Estimates, from a fitted model

# ML-estimated mean atomic volume [Å^3]; ML-estimated Debye temperature [K]; ML-estimated formation enthalpy [eV/atom]; ML-estimated thermal conductivity λ [W m⁻¹ K⁻¹]; ML-estimated highest zone-center phonon frequency [wavenumbers]
CaNiC₂ (space group Cmcm): 12.9 489 -0.24 10 1470
Li0.25Tl0.75H4C6OF: 11.7 222 -0.28 1.6 3253
Sr₀.₀₈La₁.₉₂CuO₄: 13.8 411 -2.95 3.3 569
Cs₄Li₅Fe₃O₉: 15.4 316 -1.88 1.9 711
In₀.₉Ga₀.₁Sb: 34 210 -0.15 5.7 199
CaMgH₄Pd: 11.8 447 -0.49 3.2 1328
Rb₁₀Zr₂O₉: 23 207 -2.14 1.0 539
Ag₄Hg₃Sb₂B₈S₂₀: 20 194 -0.34 0.72 929
HgCu₂C₆N₆: 17.6 172 0.43 2.1 2232
GdSnSe: 26 221 -1.38 9 189
Al₃O₁₆P₄Rb₃: 14.7 430 -2.91 2.1 1227
Tb12Ni2Ag2O21 (space group C2/c): 13.5 374 -3.25 1.8 660
I₂F₅: 18.6 168 -1.27 1.0 580
ErNbO4: 12.2 432 -3.46 2.9 816
Y₂Al₃Si₃O₁₂F₃: 10.7 679 -3.60 4.3 1020
Cs₃Cu₃HI₀.₁₂Cl₇.₈₈O: 27 144 -1.34 0.59 992
Al₂Fe₃HO₈: 9.7 643 -2.26 6.5 1295
B₃H₂SO₃F₃: 11.9 294 -2.08 2.9 2844
BaAs₂H₄O₄: 14.0 245 -1.31 1.4 2076
K3AlBeSi2O8: 13.7 515 -2.96 2.2 1101
V4Au3: 15.1 285 -0.09 15 296
PLa(SeO₄)₂: 14.1 339 -2.13 1.7 1058
KRbO: 23 218 -1.24 1.5 254
Ba₃ErCo₂S₉: 24 253 -1.54 1.1 426